Estimates from a network trained on simulations for real and hypothetical materials (not simulated directly)

## amorphous Te59Hf41 oxide
ML-r²SCAN with HSE06's shift results
remark: a learned potential made the glass; this method failed a lab check
estimated Eg (Tauc): 3.80 eV

## amorphous Zr65Si35 oxide
ML-r²SCAN with HSE06's shift results
remark: a learned potential made the glass; this method failed a lab check
estimated Eg (Tauc): 5.37 eV

## melt-quenched amorphous Sb–S (67 at.% Sb and 33 at.% S)
ML-r²SCAN with HSE06's shift results
remark: a learned potential made the glass; this method failed a lab check
estimated Eg (Tauc): 0.45 eV

## melt-quenched amorphous In–Se (8 at.% In and 92 at.% Se)
ML-r²SCAN with HSE06's shift results
remark: a learned potential made the glass; this method failed a lab check
estimated Eg (Tauc): 1.32 eV

## melt-quenched amorphous TaZrAlSiOx (Ta:Zr:Al:Si = 58:19:17:6)
ML-r²SCAN with HSE06's shift results
remark: a learned potential made the glass; this method failed a lab check
estimated Eg (Tauc): 4.83 eV

## melt-quenched amorphous MgAlTiOx (Mg:Al:Ti = 38:37:25)
ML-r²SCAN with HSE06's shift results
remark: a learned potential made the glass; this method failed a lab check
estimated Eg (Tauc): 4.54 eV

## melt-quenched amorphous SrBiTiOx (Sr:Bi:Ti = 53:37:10)
ML-r²SCAN with HSE06's shift results
remark: a learned potential made the glass; this method failed a lab check
estimated Eg (Tauc): 3.40 eV

## amorphous Si70Zr14La12B4 oxynitride with 36% N
ML-r²SCAN with HSE06's shift results
remark: a learned potential made the glass; this method failed a lab check
estimated Eg (Tauc): 4.15 eV

## amorphous Ge47Sn10Se43
ML-r²SCAN with HSE06's shift results
remark: a learned potential made the glass; this method failed a lab check
estimated Eg (Tauc): 0.61 eV

## melt-quenched amorphous TiTaNbOx (Ti:Ta:Nb = 39:31:30)
ML-r²SCAN with HSE06's shift results
remark: a learned potential made the glass; this method failed a lab check
estimated Eg (Tauc): 4.17 eV

## melt-quenched amorphous Ge–Te–S (6 at.% Ge, 38 at.% Te and 56 at.% S)
ML-r²SCAN with HSE06's shift results
remark: a learned potential made the glass; this method failed a lab check
estimated Eg (Tauc): 0.96 eV

## amorphous Si81Ge11P8 oxynitride with 50% N
ML-r²SCAN with HSE06's shift results
remark: a learned potential made the glass; this method failed a lab check
estimated Eg (Tauc): 4.58 eV

## amorphous Ti60Zn40 oxide
ML-r²SCAN with HSE06's shift results
remark: a learned potential made the glass; this method failed a lab check
estimated Eg (Tauc): 4.05 eV

## melt-quenched amorphous strontium hafnium oxide (Hf/(Sr+Hf) = 0.04)
ML-r²SCAN with HSE06's shift results
remark: a learned potential made the glass; this method failed a lab check
estimated Eg (Tauc): 3.70 eV

## amorphous Fe68Al26Ti6 oxide
ML-r²SCAN with HSE06's shift results
remark: a learned potential made the glass; this method failed a lab check
estimated Eg (Tauc): 3.96 eV

## melt-quenched amorphous aluminum zinc oxide (Zn/(Al+Zn) = 0.22)
ML-r²SCAN with HSE06's shift results
remark: a learned potential made the glass; this method failed a lab check
estimated Eg (Tauc): 4.44 eV